Estimates, from a fitted model

For each compound: ML-estimated electrical resistivity [μΩ cm]; ML-estimated melting point [kelvins]
In8 Ir2 S1 | 230 1065
Ta0.388V0.582Sb2 | 90 1382
CrAs0.3Sb0.7 | 80 1352